Approximate values from a learned model (not calculations)

Li3AsSe4 [Pmn21], (110) surface
functional: ML-r2SCAN+rVV10
valence band maximum below the vacuum level: 5.83 eV